Values estimated by a neural network (not first-principles results).

We ran ML-r2SCAN+rVV10 with HSE06 band edges on the YAlO3(010) (orthorhombic perovskite type)/Tl(0001) interface and found that its electron barrier is 3.67 eV.

We ran ML-r2SCAN+rVV10 with HSE06 band edges on Co(0001) on KTaO3(110) (cubic perovskite structure) and found that its electron barrier is -0.26 eV.

We ran ML-r2SCAN+rVV10 with HSE06 band edges on the LiTaO3(11−20) (lithium niobate type)/Ir(111) interface and found that its electron barrier is 1.97 eV.

When CuPd(110) on Li2SiO3(100) (lithium metasilicate structure) is calculated with ML-r2SCAN+rVV10 with HSE06 band edges, the electron barrier is 3.69 eV.

When the BaO-terminated BaZrO3(001) (cubic perovskite type)/Ru(0001) interface is calculated with ML-r2SCAN+rVV10 with HSE06 band edges, the electron barrier is 2.07 eV.

When the SiC(110) (zinc blende structure)/Ir(001) interface is calculated with ML-r2SCAN+rVV10 with HSE06 band edges, the electron barrier is 0.91 eV.

When Os(0001) on SrF2(111) (fluorite structure) is calculated with ML-r2SCAN+rVV10 with HSE06 band edges, the electron barrier is 3.80 eV.

When the La2SiO5(100) (X1 oxyorthosilicate type)/Au(111) interface is calculated with ML-r2SCAN+rVV10 with HSE06 band edges, the electron barrier is 3.83 eV.